Task: estimate the ML-r2SCAN with HSE06's shift result for amorphous P44Se26Zn17Co13 oxide (remark: a learned potential made the glass; this method failed a lab check).
Answer: estimated Tauc gap 4.34 eV

Task: estimate the ML-r2SCAN with HSE06's shift result for amorphous La73Ga27 oxide (remark: a learned potential made the glass; this method failed a lab check).
Answer: estimated Tauc gap 4.87 eV

Q: What does ML-r2SCAN with HSE06's shift give for amorphous La0.29Zr0.28Mg0.24Al0.19O0.91N0.41 (remark: a learned potential made the glass; this method failed a lab check)?
A: The estimated Tauc gap is 3.57 eV.

Q: What does ML-r2SCAN with HSE06's shift give for amorphous B2O3-La2O3-TiO2 (33.3 mol% TiO2 and 27.5 mol% La2O3, balance B2O3) (remark: a learned potential made the glass; this method failed a lab check)?
A: The estimated Tauc gap is 4.52 eV.

Task: estimate the ML-r2SCAN with HSE06's shift result for amorphous Si0.67Y0.22Ca0.11O0.76N0.68 (remark: a learned potential made the glass; this method failed a lab check).
Answer: estimated Tauc gap 4.68 eV

Task: estimate the ML-r2SCAN with HSE06's shift result for amorphous Te57Ge36Ag7 (remark: a learned potential made the glass; this method failed a lab check).
Answer: estimated Tauc gap 0.31 eV

Q: What does ML-r2SCAN with HSE06's shift give for amorphous As6Se80Te14 (remark: a learned potential made the glass; this method failed a lab check)?
A: The estimated Tauc gap is 1.14 eV.

Q: What does ML-r2SCAN with HSE06's shift give for amorphous Al54Si25B21 oxynitride with 5% N (remark: a learned potential made the glass; this method failed a lab check)?
A: The estimated Tauc gap is 6.16 eV.

Q: What does ML-r2SCAN with HSE06's shift give for amorphous Te52Se22Ge13P13 (remark: a learned potential made the glass; this method failed a lab check)?
A: The estimated Tauc gap is 0.79 eV.

Q: What does ML-r2SCAN with HSE06's shift give for amorphous Ge41Te34Y19As6 (remark: a learned potential made the glass; this method failed a lab check)?
A: The estimated Tauc gap is 0.85 eV.

Q: What does ML-r2SCAN with HSE06's shift give for amorphous Sb22As14S64 (remark: a learned potential made the glass; this method failed a lab check)?
A: The estimated Tauc gap is 1.94 eV.

Task: estimate the ML-r2SCAN with HSE06's shift result for amorphous MgO-B2O3-Al2O3-ZnO (22.7 mol% B2O3, 18.7 mol% ZnO and 10.7 mol% Al2O3, balance MgO) (remark: a learned potential made the glass; this method failed a lab check).
Answer: estimated Tauc gap 4.91 eV

Q: What does ML-r2SCAN with HSE06's shift give for In77Si23 glass (remark: a learned potential made the glass; this method failed a lab check)?
A: The estimated Tauc gap is 0.84 eV.

Task: estimate the ML-r2SCAN with HSE06's shift result for amorphous Hf0.58Pb0.42O0.49N0.73 (remark: a learned potential made the glass; this method failed a lab check).
Answer: estimated Tauc gap 2.48 eV

Task: estimate the ML-r2SCAN with HSE06's shift result for amorphous Sn16Te74Se10 (remark: a learned potential made the glass; this method failed a lab check).
Answer: estimated Tauc gap 0.34 eV

Task: estimate the ML-r2SCAN with HSE06's shift result for amorphous S61Sb39 (remark: a learned potential made the glass; this method failed a lab check).
Answer: estimated Tauc gap 1.86 eV

Task: estimate the ML-r2SCAN with HSE06's shift result for amorphous Al2O3/Nb2O5-doped HfO2 (11 mol% Al2O3 and 11 mol% Nb2O5) (remark: a learned potential made the glass; this method failed a lab check).
Answer: estimated Tauc gap 4.40 eV

Q: What does ML-r2SCAN with HSE06's shift give for amorphous Hf74Ba26 oxide (remark: a learned potential made the glass; this method failed a lab check)?
A: The estimated Tauc gap is 5.49 eV.

Q: What does ML-r2SCAN with HSE06's shift give for amorphous Si77Ti23 oxynitride with 83% N (remark: a learned potential made the glass; this method failed a lab check)?
A: The estimated Tauc gap is 3.32 eV.

Task: estimate the ML-r2SCAN with HSE06's shift result for amorphous Si70Zr21B9 oxynitride with 42% N (remark: a learned potential made the glass; this method failed a lab check).
Answer: estimated Tauc gap 3.87 eV

Q: What does ML-r2SCAN with HSE06's shift give for amorphous Se33Te32S19Al16 (remark: a learned potential made the glass; this method failed a lab check)?
A: The estimated Tauc gap is 0.83 eV.

Task: estimate the ML-r2SCAN with HSE06's shift result for amorphous Ge54S35Se11 (remark: a learned potential made the glass; this method failed a lab check).
Answer: estimated Tauc gap 0.75 eV

Q: What does ML-r2SCAN with HSE06's shift give for amorphous SiO2-Ta2O5-Al2O3 (30.6 mol% Ta2O5 and 8.3 mol% Al2O3, balance SiO2) (remark: a learned potential made the glass; this method failed a lab check)?
A: The estimated Tauc gap is 5.05 eV.

Task: estimate the ML-r2SCAN with HSE06's shift result for amorphous La2O3/Al2O3-doped TiO2 (7.1 mol% La2O3 and 2.7 mol% Al2O3) (remark: a learned potential made the glass; this method failed a lab check).
Answer: estimated Tauc gap 4.12 eV

Q: What does ML-r2SCAN with HSE06's shift give for amorphous Al70Hf30 oxynitride with 85% N (remark: a learned potential made the glass; this method failed a lab check)?
A: The estimated Tauc gap is 3.52 eV.

Task: estimate the ML-r2SCAN with HSE06's shift result for amorphous Nb2O5-Ga2O3-SiO2 (20.4 mol% Ga2O3 and 14.8 mol% SiO2, balance Nb2O5) (remark: a learned potential made the glass; this method failed a lab check).
Answer: estimated Tauc gap 4.30 eV

Task: estimate the ML-r2SCAN with HSE06's shift result for amorphous Ba52S27Te21 (remark: a learned potential made the glass; this method failed a lab check).
Answer: estimated Tauc gap 2.43 eV

Q: What does ML-r2SCAN with HSE06's shift give for amorphous MgO-doped HfO2 (23 mol% MgO) (remark: a learned potential made the glass; this method failed a lab check)?
A: The estimated Tauc gap is 5.57 eV.

Task: estimate the ML-r2SCAN with HSE06's shift result for amorphous Al0.64Y0.36O1.25N0.17 (remark: a learned potential made the glass; this method failed a lab check).
Answer: estimated Tauc gap 4.79 eV

Q: What does ML-r2SCAN with HSE06's shift give for amorphous SiO2-WO3 (26 mol% WO3, balance SiO2) (remark: a learned potential made the glass; this method failed a lab check)?
A: The estimated Tauc gap is 4.60 eV.

Task: estimate the ML-r2SCAN with HSE06's shift result for amorphous Na2O-doped SiO2 (7 mol% Na2O) (remark: a learned potential made the glass; this method failed a lab check).
Answer: estimated Tauc gap 7.12 eV

Q: What does ML-r2SCAN with HSE06's shift give for amorphous Se38Te31As18S13 (remark: a learned potential made the glass; this method failed a lab check)?
A: The estimated Tauc gap is 0.96 eV.